Estimates for ideal, clean interfaces

| Formula | Theory | Remark | Work of separation [J/m²] |
|---|---|---|---|
| TaB2(0001) deposited on YGe(001) | surrogate r²SCAN+rVV10 | - | 3.1 |
| NdPt2(100) deposited on Hf5Ge3(10-10) | surrogate r²SCAN+rVV10 | - | 3.8 |
| Cu(111) on β-NaFeO2-type LiGaO2(010) | surrogate r²SCAN+rVV10 | this method failed a lab check: a work of adhesion's change between two substrates | 1.3 |
| Y2C3(100) deposited on TiSi2(010) [Cmcm] | surrogate r²SCAN+rVV10 | - | 2.7 |
| I4/mmm TiAl3(101) on Fm-3m ZrC(100) | surrogate r²SCAN+rVV10 | - | 2.4 |
| V3Ge(110) deposited on Ca3SiO(100) | surrogate r²SCAN+rVV10 | this method failed a lab check: work of separation | 2.1 |
| Sr(111) on Mo2B(101) (CuAl2 structure) | surrogate r²SCAN+rVV10 | this method has passed no lab check, and failed one on pairs that react | 2.3 |
| Ru(0001) deposited on PdCoO2(01-15) | surrogate r²SCAN+rVV10 | - | 3.2 |
| Ti(10-10) deposited on CsHgF3(100) | surrogate r²SCAN+rVV10 | this method failed a lab check: work of separation | 4.8 |
| Ni3Si(110) deposited on W5Si3(110) | surrogate r²SCAN+rVV10 | - | 5.5 |
| AuSn4(010) deposited on ZrH2(112) | surrogate r²SCAN+rVV10 | - | 1.7 |
| Fm-3m CoSi2(110) on P-1 CaGe2O5(10-1) | surrogate r²SCAN+rVV10 | this method failed a lab check: work of separation | 2.1 |
| P4/mmm FePt(001) on Fm-3m NiSi2(110) | surrogate r²SCAN+rVV10 | - | 4 |
| Al3Sc(111) on rock salt-type LiF(110) | surrogate r²SCAN+rVV10 | this method failed a lab check: a work of adhesion's change between two substrates | 0.6 |
| Zr5Te4(100) deposited on CsO(010) | surrogate r²SCAN+rVV10 | this method failed a lab check: work of separation | 0.3 |
| Ni3Ge(111) deposited on Ba3Nb2O8(0001) | surrogate r²SCAN+rVV10 | this method failed a lab check: work of separation | 0.5 |
| NbIr(110) deposited on MoB(001) | surrogate r²SCAN+rVV10 | - | 5.4 |
| V(100) deposited on YSi(111) | surrogate r²SCAN+rVV10 | - | 3 |
| W(110) on WO3(−101) (monoclinic tungsten trioxide structure) | surrogate r²SCAN+rVV10 | this method failed a lab check: a work of adhesion's change between two substrates | 1.4 |
| TiAl(101) on Si3N4(10−10) (β-silicon nitride structure) | surrogate r²SCAN+rVV10 | this method failed its lab check | 3.1 |
| Mn5Ge3(10-10) deposited on PdCu3(110) | surrogate r²SCAN+rVV10 | - | 2.9 |
| Ce(111) on N-ended δ-MoN-type MoN(11−20) | surrogate r²SCAN+rVV10 | this method has passed no lab check, and failed one on pairs that react | 3.5 |
| Ti(0001) on V-ended SrVO3(001) (cubic perovskite structure) | surrogate r²SCAN+rVV10 | this method has passed no lab check, and failed one on pairs that react | 4 |
| Fm-3m PmPo(100) on P63/mmc AlTi4N3(0001) | surrogate r²SCAN+rVV10 | - | 2.4 |
| CuRhO2(01-12) deposited on Mg2SiO4(100) | surrogate r²SCAN+rVV10 | - | 1.5 |
| Cu3Au(111) on Pd-ended delafossite-type PdCoO2(0001) | surrogate r²SCAN+rVV10 | this method has passed no lab check, and failed one on pairs that react | 3.9 |
| rhombohedral LaAlO3(10-14) deposited on AlN(11-20) | surrogate r²SCAN+rVV10 | - | 2.1 |
| P63/mmc Nb4AlC3(0001) on Pm-3m HoMg(100) | surrogate r²SCAN+rVV10 | - | 3 |
| YP(100) deposited on CaCN2(01-12) | surrogate r²SCAN+rVV10 | this method failed a lab check: work of separation | 0.6 |
| Ti5Te4(100) deposited on TiO2(110) [P4_2/mnm] | surrogate r²SCAN+rVV10 | this method failed a lab check: work of separation | 0.5 |
| I4/mcm V5Si3(100) on F-43m ScAuSn(100) | surrogate r²SCAN+rVV10 | this method failed a lab check: work of separation | 2.6 |
| Ga(100) deposited on Ta2C(01-11) | surrogate r²SCAN+rVV10 | - | 2.6 |